# A fitted model's guesses for materials that may not exist (not simulated directly)

When SmAgTe2 in P-421m is calculated with ML-r²SCAN+rVV10, the equivalent Debye temperature for the first phonon frequency moment is 173 K.
When KPt(HCO2)3 in C2/c is calculated with ML-r²SCAN+U, the equivalent Debye temperature for the first phonon frequency moment is 1510 K.
We ran ML-r²SCAN on Sm3InC in Pm-3m and found that its equivalent Debye temperature for the first phonon frequency moment is 288 K.
We ran ML-r²SCAN+U on tetragonal Al3 Ga2 Mn3 O19 Te3 in No. 102 and found that its equivalent Debye temperature for the first phonon frequency moment is 790 K.
We ran ML-r²SCAN on Ag4TeO5 in I4/m and found that its equivalent Debye temperature for the first phonon frequency moment is 484 K.
We ran ML-r²SCAN on tetragonal Bi2 O1 S1 Te1 in No. 129 and found that its equivalent Debye temperature for the first phonon frequency moment is 282 K.
We ran ML-r²SCAN+rVV10 on monoclinic As2 S6 Sr1 in No. 15 and found that its equivalent Debye temperature for the first phonon frequency moment is 389 K.
We ran ML-r²SCAN on CsAsOF4 in P21/c and found that its equivalent Debye temperature for the first phonon frequency moment is 616 K.
We ran ML-r²SCAN+rVV10 on Rb2LuScS4 in P-3m1 and found that its equivalent Debye temperature for the first phonon frequency moment is 332 K.
We ran ML-r²SCAN on orthorhombic C2 S3 in No. 60 and found that its equivalent Debye temperature for the first phonon frequency moment is 852 K.
We ran ML-r²SCAN+U on Li6CoCl8 in Fm-3m and found that its equivalent Debye temperature for the first phonon frequency moment is 367 K.
We ran ML-r²SCAN+rVV10 on orthorhombic Al2 Cd1 S4 in No. 62 and found that its equivalent Debye temperature for the first phonon frequency moment is 482 K.
When OsF4 in Cmmm is calculated with ML-r²SCAN+rVV10, the equivalent Debye temperature for the first phonon frequency moment is 608 K.
When rhombohedral Cu2 O4 Pb1 in No. 160 is calculated with ML-r²SCAN, the equivalent Debye temperature for the first phonon frequency moment is 594 K.
When tetragonal F8 Mg3 Sr1 in No. 139 is calculated with ML-r²SCAN, the equivalent Debye temperature for the first phonon frequency moment is 553 K.
When Zn3Fe2Ni2 in Fd-3m is calculated with ML-r²SCAN, the equivalent Debye temperature for the first phonon frequency moment is 343 K.
We ran ML-r²SCAN on PbBiVO5 in P-1 and found that its equivalent Debye temperature for the first phonon frequency moment is 602 K.
When Hf2ZrS6 in C2/m is calculated with ML-r²SCAN+rVV10, the equivalent Debye temperature for the first phonon frequency moment is 410 K.
When monoclinic Au1 Ba1 Ge1 Li1 Se4 in No. 5 is calculated with ML-r²SCAN+rVV10, the equivalent Debye temperature for the first phonon frequency moment is 282 K.
When NiTePd in I4/mmm is calculated with ML-r²SCAN, the equivalent Debye temperature for the first phonon frequency moment is 249 K.
We ran ML-r²SCAN on tetragonal B1 Ga1 Na2 O4 in No. 82 and found that its equivalent Debye temperature for the first phonon frequency moment is 839 K.
When rhombohedral Ba1 Hg1 O2 in No. 166 is calculated with ML-r²SCAN, the equivalent Debye temperature for the first phonon frequency moment is 431 K.
When tetragonal Be2 Ge2 O1 S6 Zn1 in No. 113 is calculated with ML-r²SCAN, the equivalent Debye temperature for the first phonon frequency moment is 598 K.
When Li5Al2Ag2F13 in P4332 is calculated with ML-r²SCAN, the equivalent Debye temperature for the first phonon frequency moment is 604 K.